La5Ru2Ti (space group I4/mcm); ML-r²SCAN; ε1 at 633 nm -5.1
Sc5Sn3S (space group P1, No. 1); ML-r²SCAN; ε1 at 633 nm 4.8
YNb2Ge2 (space group I4/mmm, No. 139); ML-r²SCAN; ε1 at 633 nm 7.8
WNi12Ga3 (space group P4/mmm, No. 123); ML-r²SCAN; ε1 at 633 nm -11.9
Cu4Ga2O (space group Fd-3m, No. 227); ML-r²SCAN; ε1 at 633 nm -5.7
Y4Cu3In (space group Amm2, No. 38); ML-r²SCAN; ε1 at 633 nm -5.6
Ti4AgC2 (space group Cmcm, No. 63); ML-r²SCAN; ε1 at 633 nm 2.7
Y3Cu7AgSb6Pt24 (space group P2/m, No. 10); ML-r²SCAN; ε1 at 633 nm -4.8